Machine-learning estimates, not calculations

ML-estimated DFT-HSE06 gives the vacancy-magnesium pair (V(Ga)–Mg(Ga)) in wurtzite GaN (P6_3mc, hexagonal) an association energy (Mg(Ga)^- + V(Ga)^3- → (Mg(Ga)–V(Ga))^4-, energy cost of separating the pair) of -1.33 eV.
ML-DFT-HSE06 predicts that B on Mg's site next to interstitial Cl in MgO (Fm-3m) (remark: shallow levels aren't counted) has a (+/2+) defect level above the top of the valence band of 2.49 eV.
ML-predicted DFT-HSE06 gives Ta on Zr's site next to Ti on Zr's site in monoclinic ZrO2 (P21/c) (remark: shallow levels aren't counted) a (+/2+) defect level below the bottom of the conduction band of 5 eV.
estimated DFT-HSE06 gives the zinc-lanthanum pair (Zn(Zr)–La(Zr)) in ordered Hf0.5Zr0.5O2 (Pc, monoclinic) (ordered alloy structure) an association energy (neutral pair from neutral constituents, energy cost of separating the pair) of 1.14 eV.
ML-predicted DFT-r2SCAN gives Co(i) migration in zinc-blende AlAs (charge state +2) a migration barrier of 0.67 eV.
ML-estimated DFT-HSE06 gives the zinc-tungsten pair (Zn(Ga)–W(Ga)) in GaSb-I (remark: shallow levels aren't counted) a (-/0) defect level below the bottom of the conduction band of 0.04 eV.
surrogate DFT-HSE06 predicts that a vacancy of Al next to interstitial Cl in rhombohedral LaAlO3 (R-3c) has an association energy (V(Al)^3- + Cl(i)^0 → (V(Al)–Cl(i))^3-, energy cost of separating the pair) of 1.26 eV.
ML-predicted DFT-HSE06 gives the tellurium-lanthanum pair (Te(O)–La(Si)) in Si2N2O (Cmc2_1, orthorhombic) an association energy (p-type limit, EF = Ev, energy cost of separating the pair) of 3.01 eV.
ML-estimated DFT-HSE06 predicts that the scandium-iron pair (Sc(Si)–Fe(Si)) in alpha-quartz SiO2 has an association energy (Fe(Si)^- + Sc(Si)^- → (Fe(Si)–Sc(Si))^2-, energy cost of separating the pair) of -1.04 eV.
estimated DFT-r2SCAN gives diffusion of oxygen-site bromine via oxygen vacancies in corundum Al2O3 (charge state -1) a migration barrier of 5.26 eV.
ML-predicted DFT-HSE06 predicts that the tin-arsenic pair (Sn(Al)–As(N)) in wurtzite AlN has an association energy (neutral pair from neutral constituents, energy cost of separating the pair) of 0.58 eV.
estimated DFT-HSE06 predicts that the indium-beryllium pair (In(Sc)–Be(Sc)) in bixbyite Sc2O3 (remark: shallow levels aren't counted) has a (-/0) defect level above the top of the valence band of 1.09 eV.